Machine-learned estimates follow: all values approximate what the named method would give, and none is a calculation or measurement. Some random noise has been added.

The table lists the surrogate r²SCAN+rVV10 relaxed separation work for Ru (0001) on TaN (112̄0) (ε-TaN structure) with C impurities at 7.7e14 cm⁻² between them (remark: this method has passed no lab check, and failed one on pairs that react) as about 2.6 J/m2.
For the Pd (111)/Mo₂C (111) (ζ-Fe2N structure) interface after the addition of Mn at an areal density of 5.1 nm^-2 (remark: not checked against measurements), the relaxed work of separation (impurity left on the energetically preferred surface) at the surrogate DFT (r2SCAN) level of theory is 3.8 J/m2.
Based on surrogate DFT (r2SCAN), the work of adhesion (energy per area to part the interface into relaxed surfaces, leaving the impurity where the energy is lower) for Ag (111) deposited over Mg impurities at 3.4e14 cm⁻² on YF₃ (111) (β-YF3 structure) (remark: not checked against measurements) is estimated at 1.1 J/m2.
Here the relaxed work of adhesion for Cu (111) in contact with LiF (110) (rock salt structure) across an interface containing H at a dose of 1.1e15 cm^-2 (remark: not checked against measurements) is given by surrogate DFT (r2SCAN) as about 0.3 J/m2.
Within the surrogate r²SCAN+rVV10 approximation, the interfacial work of separation (both surfaces relaxed, impurity retained by the one that binds it more strongly) for the Rh (001)-on-TiO₂ (110) (rutile structure) interface carrying 9.8e14 C atoms per square centimetre (remark: this method failed a lab check: a work of adhesion's change between two substrates) takes the value 1.3 J/m2.
With exchange and correlation described by surrogate r²SCAN+rVV10, the interfacial work of separation (both surfaces relaxed, impurity retained by the one that binds it more strongly) for ZrO₂ (111) (baddeleyite structure) coated with Ir (111), with 0.44 ML of N at the boundary (remark: this method failed a lab check: a work of adhesion's change between two substrates) is about 0.73 J/m2.
Q: What is the surrogate DFT (r2SCAN) work of separation for Au (001) bonded to CoSi (110) (FeSi structure) with a sheet density of 1.2e15 N atoms per cm² in between (remark: not checked against measurements)? A: about 0.6 J/m2.
Property: work of separation (relaxed separated slabs minus the joined interface, per unit area, with the impurity on its preferred side); system: the Sr (001)/TiC (001) (rock salt structure) interface after the addition of S at an areal density of 2.7 nm^-2 (remark: this method has passed no lab check, and failed one on pairs that react); surrogate r²SCAN+rVV10 value: about 0.8 J/m2.
Evaluating the work of separation after relaxation for an overlayer of Tl (0001) on TaSi₂ (101̄1) (C40 structure) with S at a coverage of 0.36 ML at the buried interface (remark: not checked against measurements) with surrogate DFT (r2SCAN) gives 0.7 J/m2.
Modelling the interface between W (110) and Si-terminated Ti₃SiC₂ (0001) (312 MAX structure) containing 2.5 atoms/nm² of N (remark: not checked against measurements) with surrogate DFT (r2SCAN), one finds that the relaxed interfacial work of separation is 3.75 J/m2.
For the film-substrate work of separation (including relaxation, with the impurity remaining on the surface where it is more stable) of the Bi (0001)/TaN (101̄0) (tungsten carbide structure) interface with S at an areal density of 9.9 nm^-2 (remark: this method has passed no lab check, and failed one on pairs that react), surrogate r²SCAN+rVV10 yields 0.63 J/m2.
System: Ru (0001) on C-terminated W₂C (110) (ζ-Fe2N structure) with F at 7.5 atoms per nm² where the two meet (remark: not checked against measurements); functional: surrogate DFT (r2SCAN); relaxed interfacial work of separation: about 0.3 J/m2.
The table lists the surrogate DFT (r2SCAN) relaxed separation energy per unit area for the interface between Pb (111) and B-terminated VB₂ (0001) (aluminium diboride structure) containing 5.8 atoms of O per square nanometre (remark: not checked against measurements) as 0.8 J/m2.
The surrogate r²SCAN+rVV10 functional places the relaxed adhesion energy (work per area to split the interface, minimized over which surface keeps the impurity) for SrO (001) (rock salt structure) covered first with Cr at a coverage of 1/2 ML and then with In (101) (remark: this method failed a lab check: a work of adhesion's change between two substrates) at 1.0 J/m2.
The surrogate r²SCAN+rVV10 relaxed film-substrate work of separation for TiAl (101)/Ti-terminated Ti₂SnC (0001) (211 MAX structure) with S at a coverage of 0.40 ML between film and substrate (remark: this method has passed no lab check, and failed one on pairs that react) is about 2.0 J/m2.
